| Crystal | Symmetry | Method | Hole mass (in the ab plane) [m_e] |
|---|---|---|---|
| Cs2TaO3F | P63/mmc, no. 194 | ML-r2SCAN | 2.6 |